Estimates, from a fitted model

For each compound: ML-estimated melting temperature [kelvins]; ML-estimated Debye temperature [K]; ML-estimated mean atomic volume [Å³]
Rb₁₀CaPr₃F₂₁ is 1233 240 21
Ti₂Pt (I4/mmm) is 1963 340 15.9
HoAg2Ge2 is 1379 270 19.3
RuPdBi6 is 742 120 27
SrSi₂O₅ is 1586 550 12.0
Ce₀.₀₄Pr₀.₉₆ is 1138 150 35
CuIrF₆ (R3̄) is 690 220 12.4
K₂Ca₂RuBr₁₀ is 716 130 33
MgC₂(SN)₂ is 701 320 17.3
Nb0.13Ti0.87Se2 (P-3m1) is 1429 230 22
SmNiAs is 1684 300 18.9
B₂Bi is 1270 280 15.3
Bi₆WO₁₂ is 1218 240 15.4
SCl₄ is 254 150 28
SiRu₃ (Pm3̄n) is 2039 420 13.2
SmCs₃Cl₆ is 1111 140 39
Ba₃EuSe₃S is 1925 210 33
Cr₂Si₂O₇ is 2004 730 10.2
Na₂Te₅ is 655 150 33
H₂SiO₃ is 556 450 10.5
ordered Mg₀.₆₂₅Zn₀.₃₇₅ is 826 350 19.0
Lu₂Pb is 1871 180 27
Tl9AlTe6 is 799 110 32
Eu₂MnTe₃ is 1490 180 33
PSCl₃ is 290 160 27
F3Bi2Ge2 is 616 170 21
MgFe2 is 1360 410 14.2
Cs₃ErI₆ is 980 98 50
CsMgBF₆ is 799 280 15.1
Os₂As is 2043 330 14.8
Nd₃Al₂Se₂ is 1809 290 25
Si₁.₉₈Ge₀.₀₂H₂O₃ is 526 370 12.8